Properties predicted by machine learning:

[ML-DD-r²SCANH with spin-orbit coupling] CsMg2AlTe4 in C2221: minimum direct energy gap less the fundamental gap with the dielectric-dependent hybrid DD-r²SCANH = 0.025 eV
[ML-r²SCAN shifted to the HSE06 gap] Mg2PbO4 in Fd-3m: predicted E_onset − E_g = 0.052 eV
[ML-r²SCAN+rVV10 shifted to the HSE06 gap] K3AgSn3Se8 in Cc: Abbe value = 7.8
[ML-r2SCAN] Ba6(BP4O16)(PO4) in I-4c2: wavenumber of the highest-lying longitudinal polar phonon = 1233 cm⁻¹
[ML-r2SCAN] NdIrCd2 in Cmcm: minimum unscreened plasma frequency = 2.97 eV
[ML-r2SCAN] Ag2PtMgS4 in Pmn21: energy of cohesion = 3.65 eV/atom
[ML-r2SCAN] AgTi6S8 in R-3: energy of cohesion = 5.14 eV/atom
[ML-r²SCAN, of the electrons alone, at long wavelengths] K2Mg3Te4 in Pm: birefringence Δn = 0.069
[ML-r2SCAN] Rh4FeMg5 in P4/mmm: average speed of sound = 3.49 km s⁻¹
[ML-r²SCAN+rVV10] In2SiTe2 in P63/mmc: ε_2^inter(5 eV) = 7.93
[ML-r²SCAN+rVV10] RuF3Cl in Cmcm: energy of the next same-spin conduction band above the lowest conduction band = 0.02 eV
[ML-r2SCAN] CaLaIr2As2 in R-3: B/G = 3.37